A fitted model's guesses for real and hypothetical materials (not simulated directly)

| Formula | Symmetry | Method | ħω_p (intraband, unscreened) [eV] |
|---|---|---|---|
| Ta2Sc3 | P-3m1 | ML-r²SCAN | 3.0 |
| MgAu3In | Cmcm | ML-r²SCAN | 7.1 |
| AlCu4Co | P-3m1 | ML-r²SCAN | 5.5 |
| Al2La3Ca2Ra2Sb12 | Fmm2 | ML-r²SCAN+rVV10 | 3.0 |
| Hg2IrSr | Cmcm | ML-r²SCAN | 3.7 |
| Pt12Ag6AlZr3Mg2 | P4/mmm | ML-r²SCAN | 4.3 |
| MgAuSb | I-4c2 | ML-r²SCAN | 2.1 |
| Al11Zr5 | P4mm | ML-r²SCAN | 3.4 |
| Sc5Au4Ga4 | I4/m | ML-r²SCAN | 2.8 |
| Au2Ni4Ge | I4/mmm | ML-r²SCAN | 4.4 |
| Hf3Se2 | R-3c | ML-r²SCAN | 1.8 |
| ZrMg3 | I4/mmm | ML-r²SCAN | 3.4 |
| CuNb2Si2 | C2/m | ML-r²SCAN | 3.1 |
| SnIn2Ru | Cmcm | ML-r²SCAN | 3.2 |
| Zn8RhY2 | P4/mmm | ML-r²SCAN | 4.6 |
| Ga6IrAgBa2 | C2/m | ML-r²SCAN | 2.6 |
| Ni3Cu3Te8 | R-3m | ML-r²SCAN | 3.6 |
| Nb2Si | P-62m | ML-r²SCAN | 2.8 |
| Ce4ZnGeSc2 | P-6m2 | ML-r²SCAN | 1.9 |
| Ca7Mg | I4/mmm | ML-r²SCAN | 3.8 |
| Pd12Bi8Mn4Zr10Hf5 | I4/m | ML-r²SCAN | 2.0 |
| La3Tl2Ni2Pt8 | Pm | ML-r²SCAN | 2.7 |
| Sc4O4Te3 | Amm2 | ML-r²SCAN | 4.1 |
| SnInNi | F-43m | ML-r²SCAN | 7.0 |